Task: estimate the ML-DFT (r2SCAN) result for Nb4InC2As [P-6m2].
Answer: bulk modulus B 186 GPa

Q: What does an ML model of a dielectric-dependent hybrid with spin–orbit coupling give for the β-AlGaO3/β-Al0.75In0.5Ga0.75O3 heterojunction, pseudomorphic on β-Al0.25In0.5Ga1.25O3(−201) (remark: this method failed a lab check)?
A: The Ec(β-Al0.75In0.5Ga0.75O3) - Ec(β-AlGaO3) is -0.40 eV.

Q: What does ML-DFT (r2SCAN) give for the interface between V3Pt and Al2O3 (remark: a learned potential made the glass)?
A: The unrelaxed interfacial separation energy per unit area is 2.51 J m⁻².

Task: estimate the ML-DFT (r2SCAN) result for SnGeO [P21/m].
Answer: estimated electronic band gap 0.00 eV

Q: What does ML-PBEsol+U give for Ca3Pt2Si3O12 [Ia-3d]?
A: The high-frequency relative permittivity is 4.85.

Task: estimate the ML-r2SCAN+rVV10 with HSE06 band edges result for P-4m2 Si3Ge(112) [diamond structure (110)] on Fm-3m HfO2(111).
Answer: Ev(Si3Ge) - Ev(HfO2) 3.70 eV

Q: What does ML-DFT (r2SCAN) give for amorphous Si66Al30Sr4 oxynitride with 36% N (remark: a learned potential made the glass)?
A: The energy of formation is -2.24 eV/atom.

Task: estimate the ML-DFT (r2SCAN) result for Zr3V4Ga3Mo2Pt2Rh2 [Pm].
Answer: bulk modulus B 182 GPa

Q: What does ML-DFT (r2SCAN) give for La5Pd6In11 [Cmmm]?
A: The heat of formation is -0.76 eV/atom.

Task: estimate the ML-hybrid DFT (HSE06) result for a N vacancy defect (VN) in BeGeN2 [Pna21] (remark: further charges may be stable).
Answer: (1+/0) CTL above the VBM 3.22 eV

Q: What does ML-r2SCAN+rVV10 give for the AgGaSnSe4 (213) surface [I-4]?
A: The surface energy γ is 0.59 J m⁻².

Q: What does ML-r2SCAN+rVV10 give for amorphous Ta0.94Ge0.06O2.47 (remark: a learned potential made the glass)?
A: The mass density ρm is 7.29 g/cc.

Task: estimate the ML-r2SCAN+rVV10 result for the I-43d Y2C3(100)/Cmc21 Y3GaO6(110) interface (remark: this method failed a lab check).
Answer: interfacial work of separation 1.56 J m⁻²

Task: estimate the ML-r2SCAN+rVV10 result for melt-quenched amorphous W-Sn-In-Hf-O (cation ratio W:Sn:In:Hf = 47:28:21:4) (remark: a learned potential made the glass).
Answer: mass density ρm 6.39 g/cc

Q: What does ML-hybrid DFT (HSE06) give for interstitial N (N_i) in wurtzite-derived ZnTiN2 (remark: further charges may be stable)?
A: The (0/1-) CTL above the VBM is 2.16 eV.

Q: What does ML-DFT (r2SCAN) give for amorphous Ni0.67Al0.26Ta0.07 (remark: a learned potential made the glass; the modulus is about 15% above a fully relaxed glass's)?
A: The elastic modulus is 132 GPa.

Task: estimate the ML-DFT (r2SCAN) result for KS2 [P4332] (remark: without LO-TO splitting).
Answer: highest Γ-point phonon frequency 509 cm⁻¹

Task: estimate the ML-r2SCAN+rVV10 result for amorphous Ga19As10Ge5Se66 (remark: a learned potential made the glass).
Answer: formation energy E_f -0.30 eV/atom

Q: What does ML-r2SCAN+rVV10 give for amorphous Si75Ni25 oxide (remark: a learned potential made the glass)?
A: The formation energy E_f is -2.76 eV/atom.

Q: What does ML-r2SCAN with HSE06's shift give for amorphous zirconium hafnium oxynitride (Hf/(Zr+Hf) = 0.2, N/(N+O) = 0.7) (remark: a learned potential made the glass; this method failed a lab check)?
A: The estimated optical band gap Eg from the Tauc plot is 2.75 eV.

Q: What does an ML model of a dielectric-dependent hybrid with spin–orbit coupling give for the CaZrO3/SrSnO3 heterojunction, pseudomorphic on SrTiO3(001) (remark: this method failed a lab check)?
A: The Ev(CaZrO3) - Ev(SrSnO3) is 0.37 eV.

Task: estimate the ML-DFT (r2SCAN) result for the interchange of one B atom and one Mn atom in MnB [I4/mmm] (charge: 0).
Answer: antisite pair formation energy (nearby sites) 6.38 eV

Q: What does ML-HSE06 with spin–orbit coupling give for GaAs0.9375P0.0625/GaAs0.75Sb0.25 on GaP(001) (remark: this method failed a lab check)?
A: The Ev(GaAs0.9375P0.0625) - Ev(GaAs0.75Sb0.25) is -0.46 eV.

Q: What does ML-DFT (r2SCAN) give for Sr3Y3V2ZnCrS15 [P-1] (remark: without LO-TO splitting)?
A: The highest Γ-point phonon frequency is 430 cm⁻¹.

Task: estimate the ML-r2SCAN+rVV10 result for the 1L PtSe2/Td-WTe2 interface.
Answer: unrelaxed separation energy per unit area 0.27 J m⁻²

Task: estimate the ML-r2SCAN with hybrid band edges result for amorphous Si0.8Mg0.2O1.8 on InGaAs2 (remark: a learned potential made the glass; this method failed a lab check).
Answer: conduction band offset (barrier for electrons) 4.32 eV

Q: What does ML-r2SCAN+rVV10 give for Ca2SnUS6 [R3]?
A: The electron band mass is 10.8 m0.

Q: What does ML-r2SCAN+rVV10 with HSE06 band edges give for the F-43m InP(110)/Fm-3m LiI(110) interface?
A: The Ev(InP) - Ev(LiI) is 1.09 eV.

Task: estimate the ML-DD-RSH-CAM result for interstitial H (H_i) in ZnSe [P42/mbc] (remark: further charges may be stable).
Answer: (1+/0) CTL above the VBM 2.14 eV

Q: What does ML-r2SCAN+rVV10 with HSE06 band edges give for I-42d ZnCN2(110) on Pc Ag2ZnSiS4(010)?
A: The Ev(ZnCN2) - Ev(Ag2ZnSiS4) is -0.84 eV.

Q: What does an ML model of a learned potential give for amorphous Ge0.05Sb0.32Te0.22Se0.41?
A: The ρ_mass is 5.28 g/cc.

Task: estimate the ML-hybrid DFT (HSE06) result for a Mn substitutional on Zn (MnZn) in tri-α-PbO2-type ZnTa2O6 (remark: further charges may be stable).
Answer: (1+/0) CTL above the VBM 2.23 eV